Formula; Method; Remark; Work of separation [J/m^2]
ZrSe3 (001) grown on PbI2 (0001) [4H polytype]; ML-r2SCAN+rVV10; this method failed a lab check; 0.22
Pnma PtSi(100) on Fm-3m SrS(100); ML-r2SCAN+rVV10; this method failed a lab check; 1.08
Sr3SiO5 (101) grown on ZrSiO4 (100); ML-r2SCAN+rVV10; this method failed a lab check; 1.70
P-62m CaP(10-10) on F-43m CdS(110); ML-r2SCAN+rVV10; this method failed a lab check; 1.22
Ti2GaN (0001) grown on Bi2GeO5 (100); ML-r2SCAN+rVV10; this method failed a lab check; 4.97
Ir2Si (001) grown on Ge (100); ML-r2SCAN+rVV10; this method failed a lab check; 2.80
Pn-3m Cu2O(110) on P42/mnm MgH2(100), fit 3; ML-r2SCAN+rVV10; this method failed a lab check; 1.42
hexagonal CdS (11-20) grown on CaO (100); ML-r2SCAN+rVV10; this method failed a lab check; 0.54
Fm-3m SrF2(111) on Pm-3m SrTiO3(100); ML-r2SCAN+rVV10; this method failed a lab check; 0.84
CoSi2 (111) grown on PtP2 (100); ML-r2SCAN+rVV10; this method failed a lab check; 2.56
Sr2ZnN2 (001) grown on KZnF3 (110); ML-r2SCAN+rVV10; this method failed a lab check; 0.64
MoSe2 (0001) grown on AgAlTe2 (101); ML-r2SCAN+rVV10; this method failed a lab check; 0.20
Fm-3m HoTe(100) on Cmce Ba2PdF6(100); ML-r2SCAN+rVV10; this method failed a lab check; 1.92
Mo (110) grown on TiSi (001); ML-r2SCAN+rVV10; this method failed a lab check; 4.11
SrCu2O2 (100) grown on Ge (100); ML-r2SCAN+rVV10; this method failed a lab check; 1.35
YbPd (110) grown on CuScO2 (10-10); ML-r2SCAN+rVV10; this method failed a lab check; 1.52